Surrogate-model predictions

estimated r²SCAN gives Hf(i) migration in diamond-cubic germanium (doubly positive) a migration barrier of 1.55 eV. estimated HSE gives the V(As)–Nb(Ga) center in cubic gallium(III) arsenide a binding energy (positive if they attract) (Nb_Ga(0) + v_As(-1) → Nb_Ga–v_As(-1)) of 1.05 eV. ML-predicted r²SCAN gives Pd(i) migration in ordered zinc-blende In0.5Ga0.5As (doubly positive) a migration barrier of 0.58 eV. ML-predicted HSE gives the Mg(Sr)–B(Ti) center in tetragonal strontium titanium oxide (I4/mcm) a binding energy (positive if they attract) (between neutral defects) of 0.03 eV. estimated r²SCAN predicts that the P–vacancy pair moving on the As sublattice in zinc-blende aluminium arsenide (triply positive) has a migration barrier of 2.11 eV. surrogate HSE predicts that the Si(i)–Li(Si) center in sinoite (disilicon dinitride oxide) (remark: shallow levels aren't counted) has a transition level below conduction band (0/-1) of 3.45 eV. estimated HSE gives the Sc(Si)–Ga(C) center in 4H-carborundum (P6_3mc) a binding energy (positive if they attract) (Ga_C(+2) + Sc_Si(0) → Ga_C–Sc_Si(+2)) of 1.53 eV. ML-estimated HSE predicts that W on Be's site next to Zr on Be's site in wurtzite BeO (P63mc) has a binding energy (positive if they attract) (between neutral defects) of 1.87 eV.